Learned estimates of DFT results for real and hypothetical materials.

ML-r²SCAN+rVV10 with HSE06 band edges run on TeSe2 (space group R-3m), H interstitial (H_i) (remark: further charges may be stable) finished: transition level above valence band (+1/0) = 0.36 eV